# Surrogate-model predictions for real and hypothetical materials (not first-principles results)

| formula | method | remark | work of separation [J m-2] |
|---|---|---|---|
| ZrTiSe4 homobilayer | ML-r2SCAN+rVV10 | this method failed a lab check | 0.310 |